Learned estimates of DFT results:

[ML-r²SCAN with HSE06's shift] a-Si0.86B0.14O1.287N0.429 (remark: a learned potential made the glass; this method failed a lab check): predicted Tauc gap = 5.61 eV